ML-DFT (r2SCAN) predicts that Sc2MgCu2Au2Ge (P-4m2) has a resistivity times mean free path along best axis of 14.7 ×10⁻¹⁶ Ω m².

ML-DFT (r2SCAN) gives SiMoPW5 (C2/m) a states at the Fermi level of 0.433 per eV per atom.

ML-r²SCAN+rVV10 predicts that non-crystalline Ga0.56Zn0.44O1.28 (remark: a learned potential made the glass) has a mean bond length of 1.923 Å.

ML-DFT (r2SCAN) predicts that ordered Mg4Al0.5Ga2.5 (I-4) has a width of hyperbolic range of 0.000 eV.